Neural-network predictions for known or invented materials (not simulated directly)

O8SrZn7 (space group No. 156) was studied in ML-r²SCAN, where its static dielectric constant equals 10.0.
Ac2NaO6Ru (space group No. 14) was studied in ML-r2SCAN and HSE06, where its static dielectric constant equals 20.4.